The room-temperature ML-estimated volume per atom for Rb3Al13S21 is approximately 24 Å³.

Right, the ML-estimated energy gap of NaYb(AsS3)2 is 1.84 eV.

A: Ni5ZnSe has an ML-estimated bulk modulus of 141 GPa.

The room-temperature ML-estimated bulk modulus of Sc0.5Ge0.6F3.4 is 17.0 gigapascals.